crystal	theory	remark	ideal work of separation (W_sep) [J/m2]
cubic germanium telluride (111)/lanthanum yttrium oxide (100) interface	ML-r2SCAN+rVV10	this method failed a lab check	0.92
dysprosium dihydride (111)/lanthanum tantalate (100) interface, fit 2	ML-r2SCAN+rVV10	this method failed a lab check	1.04
ThRh₃ (100)/cubic cadmium selenide (100) interface	ML-r2SCAN+rVV10	this method failed a lab check	2.62
strontium oxide (100)/silicon (100) interface, fit 3	ML-r2SCAN+rVV10	this method failed a lab check	1.13